# Values estimated by a neural network for known or invented materials (not calculations)

[ML-r2SCAN] Sn in Fd3̄m, dilute Pd impurity: impurity solution energy relative to its pure element = 0.16 eV
[ML-r2SCAN] Ti₇In₁₄Co₃Sn₇ in P4/mmm: bulk modulus = 84 GPa
[ML-r2SCAN] HoAsO₄ in I4₁/amd, at 300 kelvin: κ_lat without phonon-isotope scattering = 11.6 W/m-K
[ML-r2SCAN] SrSn₃O₄ in P6̄2c: ε_elec from r2SCAN = 5.67
[ML-r2SCAN] ZnFe₂GeN₄ in Pc: ε_elec from r2SCAN = 8.6
[ML-HSE06, on the structure from r2SCAN] HfGe₈C₃O₂₄ in P2: ε∞ (HSE06) = 2.72
[ML-HSE06 + SOC] In₀.₁₂₅Al₀.₈₇₅P₀.₆₈₇₅Sb₀.₃₁₂₅/In₀.₂₅Al₀.₅Ga₀.₂₅As₀.₉₃₇₅Sb₀.₀₆₂₅ interface, strained to GaAs (110) (remark: this method failed a lab check): band offset VBM(first layer) − VBM(second layer) = -0.11 eV
[ML-r2SCAN] KNaCe2Te4 in C2/m: estimated VBM–CBM gap = 0.89 eV
[ML-r2SCAN] ZnBeSi₂O₆ in Ibam: estimated VBM–CBM gap = 4.93 eV
[ML-r2SCAN] Ca₂AlNbO₆ in I4/m: electron effective mass = 1.47 m₀
[ML-r2SCAN] amorphous Ti₀.₆₇Ge₀.₂₁Sr₀.₁₂O₁.₈₈ (remark: a learned potential made the glass): εs = 19.8
[ML-r2SCAN+rVV10 with HSE06 band edges] CsCl-type VTc(100)/orthorhombic perovskite YScO₃(110) interface (remark: this method failed a lab check): Schottky barrier to the conduction band = 2.23 eV
[ML-HSEsol] Hf₂TiN₄ in I4̄: heat of formation = -1.63 eV per atom
[ML-r2SCAN] Rb2B12H12 in Fm-3: clamped-ion dielectric permittivity ε(∞) = 2.47
[ML-r2SCAN+rVV10] C2H10N2OS3Nb in P21/c: heat of formation = -0.53 eV per atom
[ML-r2SCAN+rVV10] C₆H₄N₆ in P2₁/c, (001) face: surface energy per unit area = 0.18 J/m²
[ML-RPBE] Pb11Ir5O32 in Pmm2, (001) surface: energy of oxygen adsorption with the revised Perdew–Burke–Ernzerhof (RPBE) functional = 3.30 eV
[ML-r2SCAN+rVV10] TiN(110)/1L-PtSe₂ junction: energy per unit area to separate the interface into unrelaxed slabs = 1.72 J/m²
[ML-r2SCAN+U] Mg₆Sr₃Rh₂O₁₂ in C2/m: estimated VBM–CBM gap = 2.27 eV
[ML-r2SCAN+rVV10] Pbam Ti9Se2(010) on R-3 BaSnF6(11-20) (remark: this method failed a lab check): W_sep = 2.22 J/m²
[ML-r2SCAN with HSE06 band edges] CuAlGeS4 in I-4, Cl on S's site (remark: further charges may be stable): (0/−) acceptor level above the valence band = 1.85 eV
[an ML model of a dielectric-dependent hybrid + SOC] Sr0.5Pb0.5SnO3/SrGeO3 on La0.5Bi0.5Ga0.75Sc0.25O3(001) (remark: this method failed a lab check): band offset CBM(second layer) − CBM(first layer) = -1.69 eV
[ML-r2SCAN] Ti3AlC2 on 4H-SiC(0001): energy per unit interface area = -1.47 J/m²
[ML-r2SCAN] TlCuO in P3̄m1: heat of formation = -0.54 eV per atom
[ML-r2SCAN+rVV10 with HSE06 band edges] Pt(001) bonded to Y₂SiO₅(1̄11): Schottky barrier to the conduction band = 3.81 eV
[ML-r2SCAN] VIr₄ in I4/m, Ir/V site exchange, charge: 0: defect formation energy E_form of a closely spaced antisite pair = 1.22 eV
[ML-r2SCAN] Mg₁₆Zn₃In₉Sn₄ in P6̄2m, point defect V_Mg×, Mg-rich conditions: formation energy E_f = 0.24 eV
[ML-r2SCAN+rVV10] Rb₂PtI₆ in P2₁/c: bulk modulus = 14.0 GPa
[an ML model of the study of adsorption in HSE06+D4 (starting from r2SCAN's structures)] Ni3Pd2Pb5 in Iba2, (010) surface: HSE06-D4 adsorption energy of CO = -1.46 eV
[ML-r2SCAN+rVV10] Y(0001) on La2SiO5(−101) (X1 oxyorthosilicate structure) (remark: this method failed a lab check): W_sep = 1.47 J/m²
[ML-r2SCAN+rVV10] BaAl₂Bi₂Te in P4/mmm: ωp = 3.49 eV
[ML-r2SCAN] V₃B₁₈Sb₆Te₈Pt₂ in Cmmm: heat of formation = -0.18 eV per atom